Surrogate-model predictions

- Cu(100)/La2SiO5(10-1) interface: ML-estimated r2SCAN+rVV10 (remark: this method failed a lab check: work of separation) work of separation per unit area 0.95 J m⁻²